LiTlMnI₄ (Pm, no. 6); ML-r²SCAN+U+rVV10; hole mass 1.40 m_e
Rb₂Ca₂BiSb (P4mm, no. 99); ML-r²SCAN+rVV10; hole mass 3.4 m_e
AlInH₈Ir₂O₁₂ (C2, no. 5); ML-r²SCAN+U; hole mass 7.0 m_e
K₆ZnCu₂Cl₁₀ (C2, no. 5); ML-r²SCAN; hole mass 14.2 m_e
Pb₂ZnMoO₆ (Imm2, no. 44); ML-r²SCAN+U; hole mass 1.55 m_e
Ca₃Tm₂Ta₅N₃O₁₄ (P1, no. 1); ML-r²SCAN; hole mass 3.3 m_e
BaRuO₄ (I4₁/a, no. 88); ML-r²SCAN; hole mass 11.3 m_e
BaPuBr₄ (C2/c, no. 15); ML-r²SCAN+rVV10; hole mass 17.6 m_e
BaIn₄Te₇ (Pmn2₁, no. 31); ML-r²SCAN+rVV10; hole mass 0.86 m_e
Sr3Mn2O7 (I4/mmm); ML-r²SCAN+U; hole mass 2.44 m_e
CuSiSbS₄ (Imma, no. 74); ML-r²SCAN; hole mass 0.68 m_e
Cs₂PdMoO₄ (Fddd, no. 70); ML-r²SCAN+rVV10; hole mass 2.94 m_e